| Compound | Space group | Functional | Static dielectric constant |
|---|---|---|---|
| Bi2 O7 W1 | Cc, monoclinic | ML-r2SCAN | 36.6 |